| compound | space group | theory | estimated bandgap energy [eV] |
|---|---|---|---|
| monoclinic Na2PbNiO4 | C2, No. 5 | ML-r²SCAN+U | 1.09 |
| Mg3Al2Se6 | R3 | ML-TASK | 3.98 |
| rhombohedral Fe4Ni8Au3Si | R-3m, No. 166 | ML-r²SCAN | 0.00 |
| monoclinic CsLaCu2OI4 | P2/m, No. 10 | ML-r²SCAN | 2.17 |
| Ba4Sr2Ti3Mn3Pb2O20 | P-1 | ML-r²SCAN | 0.31 |
| trigonal Zr2InCBi | P-3m1, No. 164 | ML-r²SCAN+rVV10 | 0.00 |
| monoclinic Cu2Ba3Cl8 | C2/m, No. 12 | ML-r²SCAN+rVV10 | 3.01 |
| triclinic BaAlV3F14 | P-1, No. 2 | ML-r²SCAN | 0.78 |
| hexagonal Ti5InTeRhO4 | P-6m2, No. 187 | ML-r²SCAN | 0.00 |
| cubic Mg4Pd7Si6 | Im-3m, No. 229 | ML-r²SCAN | 0.00 |
| ZrTa7Nb8N16 | I422 | ML-r²SCAN | 0.00 |
| rhombohedral Zr3Pt2N2 | R-3m, No. 166 | ML-r²SCAN | 0.00 |